Surrogate-model predictions

| Crystal | Method | Remark | Ideal work of separation [J m⁻²] |
|---|---|---|---|
| KErS₂(0001)/BAs(111)B interface | ML-predicted r²SCAN+rVV10 | - | 0.41 |
| YH₂(110)/YP(100) interface | ML-predicted r²SCAN+rVV10 | - | 1.17 |
| Na(111)/TaO₂(100) interface | ML-predicted r²SCAN+rVV10 | - | 1.05 |
| Fm-3m Al(111) on P63/mmc Zr(10-11) | ML-predicted r²SCAN+rVV10 | - | 3.17 |
| LuPd(110)/PtS(101) interface | ML-predicted r²SCAN+rVV10 | this method failed a lab check: work of separation | 2.98 |
| P63/mmc Lu(0001) on P42/mnm Ti2N(110) | ML-predicted r²SCAN+rVV10 | - | 3.43 |
| ZrMo₂(110)/YZn(100) interface | ML-predicted r²SCAN+rVV10 | - | 3.5 |
| AlInAs₂(112) [zincblende (110)]/MgAl₂O₄(100) interface | ML-predicted r²SCAN+rVV10 | - | 1.91 |
| P-4m2 Ga2AsP(112) [zincblende (110)] on Fd-3m MgSc2S4(110) | ML-predicted r²SCAN+rVV10 | - | 0.7 |
| Bi₂Te₃(0001)/PbS(111) interface | ML-predicted r²SCAN+rVV10 | - | 0.28 |
| Pm-3m ScPd3(111) on P-3m1 PtSe2(0001) | ML-predicted r²SCAN+rVV10 | - | 1.6 |
| rock-salt NbN(100)/Hf₃Te₂(001) interface | ML-predicted r²SCAN+rVV10 | - | 0.83 |
| ZrSi(010)/Pt₂Si(101) interface | ML-predicted r²SCAN+rVV10 | - | 2.82 |
| P4mm PbTiO3(100) on Ia-3d Y3Al5O12(100) | ML-predicted r²SCAN+rVV10 | - | 1.8 |
| CoSi₂(111)/Li₃N(112̄0) interface | ML-predicted r²SCAN+rVV10 | this method failed a lab check: work of separation | 2.93 |
| Cr(100)/MoGe₂(101) interface | ML-predicted r²SCAN+rVV10 | - | 3.22 |
| V₃S(110)/NaRhO₂(101̄4) interface | ML-predicted r²SCAN+rVV10 | this method failed a lab check: work of separation | 3.15 |
| Au(111)/V₈N(100) interface | ML-predicted r²SCAN+rVV10 | - | 4.2 |
| SiTe₂(101̄0)/Zr₂InN(101̄0) interface | ML-predicted r²SCAN+rVV10 | - | 1.39 |
| La₂Si₂O₇(011)/InGaP₂(112) [zincblende (110)] interface | ML-predicted r²SCAN+rVV10 | - | 0.78 |
| VNi₃(001)/LaCd(100) interface | ML-predicted r²SCAN+rVV10 | - | 3.31 |
| R-3m MoB2(10-14) on P6222 TaGe2(10-11) | ML-predicted r²SCAN+rVV10 | - | 2.72 |
| Pmmn Ag3Sn(100) on Pnna BiTaO4(100) | ML-predicted r²SCAN+rVV10 | this method failed a lab check: work of separation | 0.96 |
| LaCuO₃(101̄4)/ZnSe(110) interface | ML-predicted r²SCAN+rVV10 | this method failed a lab check: work of separation | 1.24 |
| CuAl₂(110)/Y₅Ge₃(0001) interface | ML-predicted r²SCAN+rVV10 | - | 2.81 |
| Pm-3m SrHg(100) on Im-3m Cs(100) | ML-predicted r²SCAN+rVV10 | - | 0.66 |
| N-terminated TaN(112̄1) (ε-TaN structure)–Rh(111) interface | ML-predicted r²SCAN+rVV10 | this method has passed no lab check, and failed one on pairs that react | 3.52 |
| body-centered cubic W(110)/BeTe(111)B interface | ML-predicted r²SCAN+rVV10 | this method failed a lab check: work of separation | 1.87 |
| MoGe₂(001)/Sc₂C(011̄1) interface | ML-predicted r²SCAN+rVV10 | - | 3.81 |
| LiCl(100)/AgScO₂(0001) interface | ML-predicted r²SCAN+rVV10 | - | 0.56 |
| P212121 BaGeO3(001) on I41/amd ScPO4(110) | ML-predicted r²SCAN+rVV10 | - | 0.81 |
| TaIr₃(100)/PdAs₂(100) interface | ML-predicted r²SCAN+rVV10 | - | 3.33 |